Within ML-r2SCAN+rVV10 with HSE06 band edges, Sc(0001) on MgAl2O4(001) (spinel structure) is found to have an Ec − EF at the interface of 1.92 eV.